Estimated by a model fitted to DFT

{"formula": "zircon-type ZrSiO4", "sg": "I4_1/amd, #141", "case": "Ta_{i} migration, triply positive", "xc": "surrogate DFT (r2SCAN)", "migration barrier [eV]": 0.63}
{"formula": "La2O3", "sg": "P-3m1", "case": "Y migration by the interstitial mechanism, hexagonal, charge +3", "xc": "ML-DFT (r2SCAN)", "migration barrier [eV]": 1.58}
{"formula": "zinc-blende ZnS", "sg": "F-43m, #216", "case": "vacancy-assisted diffusion of substitutional Si on Zn sites, net charge 0", "xc": "ML-predicted hybrid DFT (HSE06)", "migration barrier [eV]": 2.28}
{"formula": "GeO2", "sg": "P42/mnm", "case": "Ga migration by the interstitial mechanism, rutile, charge +3", "xc": "ML-estimated DFT (r2SCAN)", "migration barrier [eV]": 0.3}
{"formula": "WS2", "sg": "P63/mmc", "case": "Cl migration by the interstitial mechanism, bulk 2H, charge -1", "xc": "ML-DFT (r2SCAN)", "migration barrier [eV]": 0.96}
{"formula": "zinc-blende gallium(III) antimonide", "sg": "F-43m, #216", "case": "Mn_{i} migration, net charge 0", "xc": "ML-predicted hybrid DFT (HSE06)", "migration barrier [eV]": 0.4}
{"formula": "Y3Al5O12", "sg": "Ia-3d", "case": "S migration by the interstitial mechanism, garnet, charge -2", "xc": "ML-estimated DFT (r2SCAN)", "migration barrier [eV]": 0.94}
{"formula": "BAs", "sg": "F-43m", "case": "Sb migration by the interstitial mechanism, zinc-blende, charge +1", "xc": "surrogate hybrid DFT (HSE06)", "migration barrier [eV]": 1.78}
{"formula": "cuprite dicopper oxide", "sg": "Pn-3m, #224", "case": "Si_{i} migration, net charge 0", "xc": "ML-predicted hybrid DFT (HSE06)", "migration barrier [eV]": 0.69}
{"formula": "zinc-blende gallium monoarsenide", "sg": "F-43m, #216", "case": "Zr_{i} migration, net charge +4", "xc": "estimated hybrid DFT (HSE06)", "migration barrier [eV]": 2.12}
{"formula": "bixbyite scandium(III) oxide", "sg": "Ia-3, #206", "case": "Sr_{i} migration, doubly positive", "xc": "surrogate hybrid DFT (HSE06)", "migration barrier [eV]": 1.91}
{"formula": "θ-aluminium oxide", "sg": "C2/m, #12", "case": "N_{i} migration, singly positive", "xc": "ML-hybrid DFT (HSE06)", "migration barrier [eV]": 1.61}